Surrogate-model predictions

crystal; functional; remark; interfacial work of separation [J/m²]
P6_3/mmc Hf2S(0001)/P6_3/mcm Hf5Si3(0001) junction; ML-predicted r2SCAN+rVV10; -; 3.64
Fd-3m Si(111)/Fm-3m Na2Te(111) junction; ML-predicted r2SCAN+rVV10; -; 0.64
P4/nmm HfSiS(001) on R-3c Ni3C(11-23); ML-predicted r2SCAN+rVV10; -; 1.91
P63/mmc Lu(0001) on Pnma SrY2O4(100); ML-predicted r2SCAN+rVV10; this method failed a lab check: work of separation; 1.75